- Ag2BeGeSe4 (I-4), Li on Be's site: ML-r2SCAN with HSE06 band edges (remark: further charges may be stable) transition level ε(0/−) measured from the VBM 0.1 eV
- Ca2ThSi8O20 (I422), Li on Ca's site: ML-DD-RSH-CAM (remark: further charges may be stable) transition level ε(0/−) measured from the VBM 3.2 eV
- YGaTe3 (#36), Te-on-Ga antisite defect (TeGa): ML-r2SCAN+rVV10 with HSE06 band edges (remark: further charges may be stable) transition level ε(0/−) measured from the VBM 0.6 eV
- C7H8N2O4S (#2), O-site vacancy (VO): ML-hybrid DFT (HSE06) (remark: further charges may be stable) transition level ε(0/−) measured from the VBM 3.2 eV